Approximate values: calculated results with some random noise added.

Question: For In_Ge or In_Si at the Ge/Si0.25Ge0.75(001) heterointerface (1.59×10¹⁴ cm⁻²) (remark: the alloy is an ordered stand-in), what is the dopant segregation energy (interface minus Ge bulk) in approximate r2SCAN? Answer: 0.0 eV.
With exchange and correlation described by approximate r2SCAN, the segregation energy from bulk GaAs for Sn incorporated on Ga or In sites at the In0.25Ga0.75As/GaAs(001) heterojunction interface (0.78×10¹⁴ cm⁻²) is about -0.07 eV.
The entry for the In0.5Ga0.5P/GaAs(001) heterojunction with an interfacial Cu interstitial (0.78×10¹⁴ cm⁻²) records the approximate r2SCAN segregation energy from bulk In0.5Ga0.5P as about -0.1 eV.
For reference, the approximate r2SCAN dopant segregation energy (interface minus Si bulk) for a substitutional Zn impurity (Ge or Si site) at the Si0.5Ge0.5-on-Si(001) interface (0.84×10¹⁴ cm⁻²) (remark: the alloy is an ordered stand-in) is -0.39 eV.
Within approximate HSE06, the segregation energy from bulk Si0.5Ge0.5 for P in place of Ge or Si at the interface of Si0.5Ge0.5 on Si(001) (1.69×10¹⁴ per cm²) (remark: the alloy is an ordered stand-in) comes to -0.10 eV.
The approximate r2SCAN segregation energy from bulk Si0.25Ge0.75 for O in an interfacial interstitial site of the Ge-on-Si0.25Ge0.75(001) heterostructure (0.79×10¹⁴ cm⁻²) (remark: the alloy is an ordered stand-in) is about 0.00 eV.
The table lists the approximate HSE06 segregation energy from bulk GaAs for Te incorporated on the As sublattice at the Al0.25Ga0.75As-on-GaAs(001) interface (1.56×10¹⁴ cm⁻²) as -0.03 eV.
Question: For Fe incorporated on Ga or In sites at the In0.25Ga0.75N/GaN(0001) heterojunction interface (2.85×10¹⁴ cm⁻²) (remark: a nearly equal site gives another shift), what is the segregation energy from bulk GaN in approximate r2SCAN? Answer: about -0.08 eV.
The table lists the approximate r2SCAN dopant segregation energy (interface minus Si bulk) for Zn in place of Ge or Si at the interface of Ge on Si(001) (0.84×10¹⁴ per cm²) as about -0.84 eV.
